Every entry in this file is a machine-learned estimate of what the listed functional would return, not a calculated or measured result. Some random noise has been added.

The surrogate r2SCAN+rVV10 result for the relaxed separation work (lower of the values for leaving the impurity on the film or on the substrate) of the Cu(111)/B-terminated ZrB2(0001) interface after the addition of a sheet density of 1.2e15 titanium atoms per cm² (remark: this method has passed no lab check, and failed one on pairs that react) is about 4.4 J m-2.
For the vacancy-centred Te4V cluster in Ge with one aluminum atom in an interstitial position attached, the incremental binding energy (separate cluster and interstitial minus the combined complex, all neutral) at the surrogate HSE level of theory is 1.09 eV.
With surrogate r²SCAN, the interfacial segregation energy for the N_i defect at the interface of Sb on SiGe(110) (remark: an idealized interface) is -0.32 eV.
Surrogate HSE predicts the binding energy (positive if they attract) (between neutral defects) for Ta on Si's site next to interstitial Cu in diamond cubic Si (Fd-3m) to be 2.3 eV.
The surrogate HSE prediction for the binding energy of the complex (positive if bound) for neutral pair from neutral constituents of the Sr vacancy paired with a Ta atom occupying a Ti lattice site in tetragonal SrTiO3 (I4/mcm, #140) is about 2.3 eV.
Modelling Pd_Ge-Moᵢ in diamond-cubic germanium (Fd3̄m, No. 227) with surrogate HSE, one finds that the binding energy (positive if they attract) (between neutral defects) is about 1.89 eV.
Within the surrogate HSE approximation, the E<sub>b</sub> (isolated defects minus complex) for neutral pair from neutral constituents for a Re–N defect pair (Re<sub>Ti</sub>–N<sub>i</sub>) in rutile (TiO<sub>2</sub>) takes the value 1.84 eV.
We report the surrogate HSE stepwise interstitial binding energy for interstitial gold added to the P4V complex in α-germanium (remark: all defects neutral) as 3.8 eV.
What does surrogate r2SCAN+rVV10 give for the relaxed separation work of a film of Bi(0001) on La2O3(0001) with 2.00 ML of hydrogen at the interface (remark: this method failed a lab check: a work of adhesion's change between two substrates)? about 0.4 J m-2.
Here the trap binding energy (last interstitial only, all species neutral, positive if trapped) for a vacant site bordered by three Ge in substitutional positions in diamond cubic Si (Fd-3m) after capturing the Cu_i defect is given by surrogate HSE as about 3.4 eV.
System: the interface between Cu3Au(111) and rutile-type TiO2(110) containing carbon impurities at 1.1e15 cm⁻² (remark: this method failed a lab check: a work of adhesion's change between two substrates); functional: surrogate r2SCAN+rVV10; film-substrate work of separation (including relaxation, with the impurity remaining on the surface where it is more stable): 0.79 J m-2.
The short answer is that the surrogate HSE E$_{bind}$ (neutral pair from neutral constituents, > 0 is attractive) for an interstitial hydrogen atom complexed with an interstitial lithium atom in Si is 0.98 eV.
